Surrogate-model predictions

monoclinic HfO2 (P21/c), substitutional Mg on the Hf site in the first coordination shell of Cd at a site normally held by Hf / estimated HSE06 (remark: shallow levels aren't counted) / E(+1/0) − E_VBM: 0.49 eV